Formula & Symmetry & Functional & Elastic constant (C33) [GPa] \\
\hline
Ag$_5$Ga & Cmmm & ML-r²SCAN & 121 \\
Nb$_7$Ge & C222$_1$ & ML-r²SCAN & 249 \\